Surrogate-model predictions

We ran surrogate r²SCAN+rVV10 on TiIr3(111) on top of MgAg(100) and found that its work of separation is 3.13 J/m².
When Ni3Si(110) on top of ZnPtF6(01-12) is calculated with surrogate r²SCAN+rVV10 (remark: this method failed a lab check: work of separation), the work of separation is 1.47 J/m².
When R32 Ni3Se2(01-12) on R-3c LaAlO3(10-14) is calculated with surrogate r²SCAN+rVV10 (remark: this method failed a lab check: work of separation), the work of separation is 0.86 J/m².
We ran surrogate r²SCAN+rVV10 on LaSn3(110) on top of Ca3WO6(10-1) (remark: this method failed a lab check: work of separation) and found that its work of separation is 1.16 J/m².
We ran surrogate r²SCAN+rVV10 on CuScO2(11-22) on top of Si(110) and found that its work of separation is 2.03 J/m².
We ran surrogate r²SCAN+rVV10 on Pm-3m LaCd(110) on F-43m ZnSe(100) (remark: this method failed a lab check: work of separation) and found that its work of separation is 1.54 J/m².
We ran surrogate r²SCAN+rVV10 on VNi3(101) on top of Ta(110) and found that its work of separation is 5.17 J/m².
We ran surrogate r²SCAN+rVV10 on wurtzite CuI(11-20) on top of BaTiF6(10-10) and found that its work of separation is 0.23 J/m².
When RuB2(001) on top of PbS(100) is calculated with surrogate r²SCAN+rVV10 (remark: this method failed a lab check: work of separation), the work of separation is 1.72 J/m².
When Nb3Se4(10-10) on top of LuRh2(100) is calculated with surrogate r²SCAN+rVV10, the work of separation is 2.07 J/m².
We ran surrogate r²SCAN+rVV10 on Al3Sc(111) bonded to rock salt-type VN(110) (remark: this method has passed no lab check, and failed one on pairs that react) and found that its work of separation is 2.89 J/m².
When MnIr(112) on top of Ba4Sb2O(101) is calculated with surrogate r²SCAN+rVV10 (remark: this method failed a lab check: work of separation), the work of separation is 1.66 J/m².